# Output of a DFT surrogate for possibly hypothetical materials

[ML-r²SCAN] YbScB9C3 (R-3c): free-carrier plasma frequency = 1.6 eV
[ML-r²SCAN] Ti3Pt/c-BN (110) interface: interface energy = 2.4 J/m^2
[ML-r²SCAN+rVV10 with HSE06 band edges] R-3m CdCl2(0001) on Fd-3m ZnAl2S4(100): ΔEv (CdCl2 relative to ZnAl2S4) = -1.4 eV
[ML-r²SCAN+rVV10] Ca3NTe (Pm-3m): G = 39 GPa
[ML-r²SCAN] HgBe3Se4 (I-42m): predicted bandgap = 2.3 eV
[ML-r²SCAN] Y2Cu9Si2Ni (P3m1), (01-14) slab: work function Φ = 4.0 eV
[ML-r²SCAN] Ta18CoSiS11 (P4/nmm): G = 55 GPa
[ML-r²SCAN] YIr3Ga2 (P6/mmm): bulk modulus K = 196 GPa
[ML-r²SCAN] La4PdGa12 (P-1): G = 44 GPa
[ML-r²SCAN+rVV10] C (P63/mmc), dilute Co solute: heat of solution with respect to the pure elemental solute = 5.3 eV
[ML-r²SCAN+rVV10 with HSE06 band edges] Sr2Nb5O9 (001) (P4/mmm)/La2O2Se (01-11) (P-3m1) (remark: this method failed a lab check): n-type barrier height = 1.0 eV
[ML-r²SCAN] Ca(HF2)F (Cmce): bulk modulus K = 69 GPa